## TaB on SiGe(001)
ML-r2SCAN with HSE06 band edges results
remark: this method failed a lab check
ΦBn: 0.7 eV